# Approximate values from a learned model for possibly hypothetical materials

ML-r2SCAN+U gives Ca1 Hf2 Nb1 O6 (space group R-3) (at 300 K) a κ<sub>lat</sub> of 8.6 W/m·K.

ML-r2SCAN gives InNO4 (space group Cmcm) (at 300 K) a κ<sub>lat</sub> of 5.4 W/m·K.

ML-r2SCAN predicts that Cs1 O8 S2 Sm1 (space group Pnna) (at 300 K) has a κ<sub>lat</sub> of 1.19 W/m·K.

ML-r2SCAN predicts that fergusonite samarium niobate (at 300 K) has a κ<sub>lat</sub> of 4.1 W/m·K.

ML-r2SCAN+U predicts that zinc germanate (space group Pnma) (at 300 K) has a κ<sub>lat</sub> of 9.6 W/m·K.

ML-r2SCAN gives Cs2LiGaAs2 (space group Cmce) (at 300 K) a κ<sub>lat</sub> of 1.45 W/m·K.

ML-r2SCAN predicts that Ba1 Be1 Bi2 O11 Se2 (space group Imm2) (at 300 K) has a κ<sub>lat</sub> of 1.16 W/m·K.

ML-r2SCAN gives I3 O9 Y1 (space group P6<sub>3</sub>) (at 300 K) a κ<sub>lat</sub> of 0.96 W/m·K.